Hint: SnCl₄ has an ML-estimated melting point of 303 K.